Approximate values from a learned model (not simulated directly).

O18 Sc7 Ta3 (space group C2/m) | ML-r2SCAN meta-GGA | estimated energy band gap: 3.70 eV
O12 P2 Si1 Ti1 W1 (space group P-1) | ML-r²SCAN+U+rVV10 | shear modulus of elasticity: 41.3 GPa
amorphous Zr0.8Y0.2O1.9 on GaN | ML-r²SCAN with hybrid band edges (remark: a learned potential made the glass; this method failed a lab check) | conduction band offset (insulator relative to the semiconductor): 1.37 eV
film of NIr on SiO2 | ML-r2SCAN meta-GGA (remark: a learned potential made the glass; this method failed a lab check) | effective work function (EWF): 4.55 eV
As1 Bi4 Te3 (space group P-3m1), (10-10) surface plane | ML-RPBE | RPBE-calculated hydrogen adsorption energy ΔE_H*: 0.27 eV
Cs2Mg(SeO4)2·4H2O (space group P21/c) | ML-r2SCAN meta-GGA | effective mass of holes: 22.8 m₀
In1 Pb1 Te2 (space group R-3m), (0001) surface plane | ML-r2SCAN meta-GGA | electron work function: 4.01 eV
amorphous SiO2/HfO2 with an oxide layer of 50% B and 50% Ca, at 3.6×10¹⁴ cations/cm² | ML-r2SCAN meta-GGA (remark: a learned potential made the glass; this method failed a lab check; the HfO2 is largely crystalline) | Vt shift: -0.605 V